Output of a DFT surrogate for possibly hypothetical materials (not calculations)

According to ML-r²SCAN+rVV10, F-43m CuBr(110) on P-3m1 Er2O2Se(01-11) (remark: this method failed a lab check) has a work of separation of 0.5 J/m².
At the ML-DFT-HSE06 level, Y on Cu's site in Cu3TaS4 (P-43m) (remark: further charges may be stable) shows a transition level above valence band (+1/0) of 1.9 eV.
At the ML-r²SCAN+rVV10 with HSE06 band edges level, a film of I4/mmm Ba3In2O6(001) on P63mc AlN(11-20) shows a valence offset (film less substrate) of -0.6 eV.
At the ML-r²SCAN+rVV10 with HSE06 band edges level, a film of P-3m1 CaI2(0001) on P-3m1 AgScSe2(10-10) shows a valence offset (film less substrate) of -1.2 eV.
At the ML-r²SCAN with HSE06 band edges level, a Se vacancy in K2GaAlSe4 (C2/c, No. 15) (remark: further charges may be stable) shows a transition level above valence band (+1/0) of 1.3 eV.
At the ML-r²SCANh level, Sn3SiO5 (P21, No. 4) shows an electronic permittivity of 4.9.
According to ML-r²SCAN+U, Co4B2S6O25 (P-1) has a hole mass of 22 m_e.
At the ML model of a dielectric-dependent hybrid+SOC level, the interface of β-Al0.5In0.5GaO3 with β-Al1.25In0.5Ga0.25O3 on a (010) β-Al0.5Ga1.5O3 substrate (remark: this method failed a lab check) shows an electron barrier from the first layer into the second of 0.5 eV.
At the ML-DFT-r2SCAN level, amorphous Sb26Ge12Se43Hf19 (remark: a learned potential made the glass) shows a static dielectric constant of 25.
At the ML-r²SCAN+rVV10 on a learned potential's paths level, Zn vacancy migration in ZnS (zinc(II) sulfide) (F-43m, No. 216) (ion charge: 2, path: the easiest) shows a migration barrier of 1.2 eV.
According to ML-DFT-r2SCAN, LiPbZnInF6 (F-43m, No. 216) has a predicted band gap of 3.7 eV.
At the ML-r²SCAN+rVV10 level, the interface between Ta(110) and V2C(111) (remark: this method failed a lab check) shows a work of separation of 4.6 J/m².
According to ML-DFT-HSE06, La2YMgSiN5 (P-1, No. 2) has a predicted band gap of 2.1 eV.
At the ML-r²SCAN+rVV10 level, amorphous 68.4SiO2-31.6La2O3 (mol%) (remark: a learned potential made the glass) shows a formation energy of -3.4 eV/atom.
At the ML-r²SCAN with HSE06 band edges level, ZrAg on ZnTe(001) (remark: this method failed a lab check) shows an electron barrier of 1.0 eV.
According to ML-r²SCAN+rVV10, Cu2Ca2Se3S (C2, No. 5) has a shear modulus of 15 GPa.
According to ML-r²SCAN+rVV10 with HSE06 band edges, a Te vacancy in MgCa2ZnTe4 (I-4, No. 82) (defect formation energy minimized over growth conditions) (remark: further charges may be stable) has a formation energy with Fermi level in mid gap of 2.5 eV.
At the ML-DFT-r2SCAN level, ScRh3 (P63/mmc, No. 194) shows a plasma frequency of 4.5 eV.
According to ML-DFT-r2SCAN, CaCo2Ga2 (I4/mmm) has a plasma frequency of 1.8 eV.
According to ML-r²SCAN+U, Y3VO6 (Ia-3, No. 206) (remark: without LO-TO splitting) has a highest zone-center phonon of 610 cm⁻¹.
At the ML-DFT-r2SCAN level, Fe2CoSe2S4 (Fm-3m) shows a bulk modulus of 90 GPa.
At the ML-r²SCAN with HSE06 band edges level, ScPd2Ga in contact with ZnS(110) (remark: this method failed a lab check) shows an electron barrier of 1.2 eV.
At the ML-r²SCAN+rVV10 level, Mg(0001) on Ta3N5(110) (pseudobrookite structure) (remark: this method failed a lab check) shows a work of separation of 1.3 J/m².
At the ML-DFT-r2SCAN level, Ca3Al2Si4O14 (C2/c, No. 15) shows a hole mass of 6 m_e.